Estimates from a network trained on simulations for materials that may not exist.

With ML-r2SCAN+rVV10, we obtain for the BiSiCl₃ homobilayer (remark: this method failed a lab check) an ideal work of separation of 0.180 J/m2.
Calculations on the YOIr homobilayer with ML-r2SCAN+rVV10 (remark: this method failed a lab check) yield an ideal work of separation of 0.424 J/m2.
Calculations on the NbLi₄O₄F(H₂O)₂ homobilayer with ML-r2SCAN+rVV10 (remark: this method failed a lab check) yield an ideal work of separation of 0.481 J/m2.
With ML-r2SCAN+rVV10, we obtain for bilayer TaOBr2 (remark: this method failed a lab check) an ideal work of separation of 0.234 J/m2.
With ML-r2SCAN+rVV10, we obtain for BL In₂Te₅ (SG #15) (remark: this method failed a lab check) an ideal work of separation of 0.283 J/m2.
With ML-r2SCAN+rVV10, we obtain for the SiH homobilayer (remark: this method failed a lab check) an ideal work of separation of 0.155 J/m2.
With ML-r2SCAN+rVV10, we obtain for the Ta₃WSe₈ homobilayer (remark: this method failed a lab check) an ideal work of separation of 0.363 J/m2.
Calculations on the InSe homobilayer with ML-r2SCAN+rVV10 (remark: this method failed a lab check) yield an ideal work of separation of 0.240 J/m2.
Calculations on the BiBr₃ homobilayer with ML-r2SCAN+rVV10 (remark: this method failed a lab check) yield an ideal work of separation of 0.179 J/m2.
With ML-r2SCAN+rVV10, we obtain for the VTe₂Br₂ homobilayer (remark: this method failed a lab check) an ideal work of separation of 0.240 J/m2.
Calculations on bilayer FeCl2 with ML-r2SCAN+rVV10 (remark: this method failed a lab check) yield an ideal work of separation of 0.207 J/m2.
Calculations on the LiAsH₂O₂ homobilayer with ML-r2SCAN+rVV10 (remark: this method failed a lab check) yield an ideal work of separation of 0.193 J/m2.
Calculations on the HfTe₃ homobilayer with ML-r2SCAN+rVV10 (remark: this method failed a lab check) yield an ideal work of separation of 0.381 J/m2.
Calculations on the CdC₄Fe₂H₄Cl₂ homobilayer with ML-r2SCAN+rVV10 (remark: this method failed a lab check) yield an ideal work of separation of 0.310 J/m2.
Calculations on the AgBiP₂Se₆ homobilayer with ML-r2SCAN+rVV10 (remark: this method failed a lab check) yield an ideal work of separation of 0.262 J/m2.
With ML-r2SCAN+rVV10, we obtain for the Ni₂PTe₂ homobilayer (remark: this method failed a lab check) an ideal work of separation of 0.361 J/m2.